compound, method, remark, ideal work of separation [J/m2]
"rhombohedral MnTiO3(0001) on an orthorhombic Na2PtO2(001) substrate, coincidence cell 3", ML-r2SCAN+rVV10, this method failed a lab check, 1.51
tetragonal WSi2(101) on a cubic LiCl(100) substrate, ML-r2SCAN+rVV10, this method failed a lab check, 0.25
cubic InSb(110) on a 4H-CdBr2(0001) [4H polytype] substrate, ML-r2SCAN+rVV10, this method failed a lab check, 0.17
tetragonal V3B2(100) on a hexagonal AuSn(10-11) substrate, ML-r2SCAN+rVV10, this method failed a lab check, 3.48
cubic NaCl(100) on a cubic PbTe(110) substrate, ML-r2SCAN+rVV10, this method failed a lab check, 0.22
face-centered cubic Rh(110) on a tetragonal SnF4(001) substrate, ML-r2SCAN+rVV10, this method failed a lab check, 0.65
R-3m GeSb2Te4(0001) on I-42d ZnGeAs2(101), ML-r2SCAN+rVV10, this method failed a lab check, 0.34
"α-Co2Si(100) on a D03 Fe3Si(100) substrate, coincidence cell 2", ML-r2SCAN+rVV10, this method failed a lab check, 5.79
"F-43m TiPtSn(110) on I-42d CuGaSe2(110), fit 2", ML-r2SCAN+rVV10, this method failed a lab check, 1.62
β-Co(100) on a tetragonal ZnF2(110) substrate, ML-r2SCAN+rVV10, this method failed a lab check, 0.88
delafossite PtCoO2(01-12) on a cubic MgSe2(100) substrate, ML-r2SCAN+rVV10, this method failed a lab check, 1.00
trigonal CaZn2As2(10-11) on a rhombohedral YOF(0001) substrate, ML-r2SCAN+rVV10, this method failed a lab check, 0.43
hexagonal BN(0001) on a cubic antiperovskite Ca3PN(110) substrate, ML-r2SCAN+rVV10, this method failed a lab check, 0.33
cubic YIr2(110) on a cubic ZnS(110) substrate, ML-r2SCAN+rVV10, this method failed a lab check, 1.96
hexagonal NdGa2(0001) on a monoclinic InGa3N4(010) [wurtzite (11-20)] substrate, ML-r2SCAN+rVV10, this method failed a lab check, 2.54
"P63/mmc Zr2InN(0001) on P-43m Cu3NbS4(110), fit 3", ML-r2SCAN+rVV10, this method failed a lab check, 2.86
Fm-3m HfN(100) on Pnnm CaBr2(100), ML-r2SCAN+rVV10, this method failed a lab check, 0.47
tetragonal AgAlSe2(101) on an α-CaF2(111) substrate, ML-r2SCAN+rVV10, this method failed a lab check, 0.55
Fm-3m Ir2P(100) on Fm-3m TiN(100), ML-r2SCAN+rVV10, this method failed a lab check, 3.52
B2 HoHg(110) on a columbite-type MgNb2O6(110) substrate, ML-r2SCAN+rVV10, this method failed a lab check, 2.20
tetragonal SrO2(001) on a tetragonal GeO2(110) substrate, ML-r2SCAN+rVV10, this method failed a lab check, 0.43
tetragonal Ba4Sb2O(101) on a monoclinic Mg3P2O8(011) substrate, ML-r2SCAN+rVV10, this method failed a lab check, 0.81
cubic HfW2(100) on an orthorhombic La3TaO7(001) substrate, ML-r2SCAN+rVV10, this method failed a lab check, 2.70
Cmc21 WP2(010) on Fm-3m NiSi2(111), ML-r2SCAN+rVV10, this method failed a lab check, 1.47
tetragonal LuPO4(110) on a rhombohedral BaTiO3(11-20) substrate, ML-r2SCAN+rVV10, this method failed a lab check, 1.57
"trigonal Pr2O2S(01-11) on a t-ZrO2(101) substrate, coincidence cell 3", ML-r2SCAN+rVV10, this method failed a lab check, 1.44
Im-3m K(110) on F-43m BP(100), ML-r2SCAN+rVV10, this method failed a lab check, 1.29
tetragonal NbP(001) on a hexagonal WSe2(0001) substrate, ML-r2SCAN+rVV10, this method failed a lab check, 1.52
cubic CoSi2(110) on a trigonal MgI2(0001) substrate, ML-r2SCAN+rVV10, this method failed a lab check, 0.25
orthorhombic Sb2Se3(101) on a trigonal Ta2C(10-10) substrate, ML-r2SCAN+rVV10, this method failed a lab check, 3.17
cubic AlAs(111)A on a tetragonal BaMoO4(101) substrate, ML-r2SCAN+rVV10, this method failed a lab check, 1.00
L12 ScRh3(111) on a face-centered cubic Al(100) substrate, ML-r2SCAN+rVV10, this method failed a lab check, 4.75